Machine-learning estimates, not calculations

ML-estimated r²SCAN+rVV10 predicts that an Ag₂O(110)/LaInO₃(100) stack has a work of separation W_sep of 1.25 J m-2.
ML-estimated r²SCAN+rVV10 gives a TbHg(111)/LaPd₃(111) stack a work of separation W_sep of 2.37 J m-2.
ML-estimated r²SCAN+rVV10 predicts that Fm-3m Cu(111) on P-4m2 HgCdTe2(001) [zincblende (100)] (remark: this method failed a lab check: work of separation) has a work of separation W_sep of 1.1 J m-2.
ML-estimated r²SCAN+rVV10 gives P4/mmm TiAl(101) on Pm-3m TiTc(111) a work of separation W_sep of 4.18 J m-2.
ML-estimated r²SCAN+rVV10 gives a Ni₃Si(111)/Ta₂Ni(110) stack a work of separation W_sep of 5.4 J m-2.
ML-estimated r²SCAN+rVV10 gives a HoHg(110)/Ba₂ZnSb₂(010) stack (remark: this method failed a lab check: work of separation) a work of separation W_sep of 1.05 J m-2.
ML-estimated r²SCAN+rVV10 predicts that Pt(111) on Y-ended YB2(11−21) (aluminium diboride structure) (remark: this method has passed no lab check, and failed one on pairs that react) has a work of separation W_sep of 4.35 J m-2.
ML-estimated r²SCAN+rVV10 gives a SrZn₂P₂(0001)/TlInTe₂(100) stack a work of separation W_sep of 0.44 J m-2.
ML-estimated r²SCAN+rVV10 predicts that a HgCdO₂(111̄)/HgCdTe₂(100) [zincblende (110)] stack has a work of separation W_sep of 0.73 J m-2.
ML-estimated r²SCAN+rVV10 gives a Ti₅Te₄(100)/KI(100) stack (remark: this method failed a lab check: work of separation) a work of separation W_sep of 0.19 J m-2.
ML-estimated r²SCAN+rVV10 predicts that a CuAl₂(211)/LaRh(001) stack has a work of separation W_sep of 2.7 J m-2.
ML-estimated r²SCAN+rVV10 gives a BaNb₇O₉(001)/TiN(100) stack a work of separation W_sep of 2.4 J m-2.
ML-estimated r²SCAN+rVV10 gives P63/mmc Ti2InN(0001) on Pnnm Pd2B(110) a work of separation W_sep of 4.06 J m-2.
ML-estimated r²SCAN+rVV10 gives P4/mmm TaRu(101) on P63/mmc Ti2InN(0001) a work of separation W_sep of 4.79 J m-2.
ML-estimated r²SCAN+rVV10 predicts that a NbIr(110)/Al(111) stack has a work of separation W_sep of 4.16 J m-2.
ML-estimated r²SCAN+rVV10 gives a Pd₃Sn(110)/Na₂Te(110) stack (remark: this method failed a lab check: work of separation) a work of separation W_sep of 1.22 J m-2.
ML-estimated r²SCAN+rVV10 gives Pnna GeAsSe(001) on Ibam Ba2ZnBi2(010) a work of separation W_sep of 0.56 J m-2.
ML-estimated r²SCAN+rVV10 predicts that a SnO₂(101)/CaCd₂Sb₂(101̄1) stack has a work of separation W_sep of 1.09 J m-2.
ML-estimated r²SCAN+rVV10 gives a SrNiF₆(112̄0)/Pd₃P₂S₈(0001) stack a work of separation W_sep of 0.1 J m-2.
ML-estimated r²SCAN+rVV10 gives Pt₃Sn(111)/SiC(101̄0) (4H type) (remark: this method failed its lab check) a work of separation W_sep of 3.42 J m-2.
ML-estimated r²SCAN+rVV10 gives Mg(0001)/monazite-structured LaPO₄(010) (remark: this method failed a lab check: a work of adhesion's change between two substrates) a work of separation W_sep of 0.52 J m-2.
ML-estimated r²SCAN+rVV10 gives an Ir₂P(100)/Hf₃Si₂(111) stack a work of separation W_sep of 5.89 J m-2.
ML-estimated r²SCAN+rVV10 gives a RuB₂(110)/cubic ZrO₂(111) stack (remark: this method failed a lab check: work of separation) a work of separation W_sep of 1.3 J m-2.
ML-estimated r²SCAN+rVV10 gives a SrAg₅(0001)/TiTc(100) stack a work of separation W_sep of 2.42 J m-2.
ML-estimated r²SCAN+rVV10 gives a Cu₂O(110)/InAs(110) stack a work of separation W_sep of 1.27 J m-2.
ML-estimated r²SCAN+rVV10 gives Pt(111)/CrB-structured TaB(111) (remark: this method has passed no lab check, and failed one on pairs that react) a work of separation W_sep of 4.97 J m-2.
ML-estimated r²SCAN+rVV10 predicts that Fm-3m NiSi2(110) on Pm-3m YPd3(100) has a work of separation W_sep of 3.29 J m-2.
ML-estimated r²SCAN+rVV10 gives F-43m InAs(110) on R-3m RbLuO2(10-14) a work of separation W_sep of 0.49 J m-2.
ML-estimated r²SCAN+rVV10 predicts that P63/mmc Er(10-11) on I4/mmm Th2N2Te(101) (remark: this method failed a lab check: work of separation) has a work of separation W_sep of 1.74 J m-2.
ML-estimated r²SCAN+rVV10 gives P63/mmc YSF(0001) on P63/mmc InSe(0001) a work of separation W_sep of 0.3 J m-2.
ML-estimated r²SCAN+rVV10 predicts that a LiBr(100)/TlInS₂(0001) stack has a work of separation W_sep of 0.2 J m-2.
ML-estimated r²SCAN+rVV10 predicts that I4/mcm Zr2Ni(211) on Pm-3m ZrRu(110) has a work of separation W_sep of 3.97 J m-2.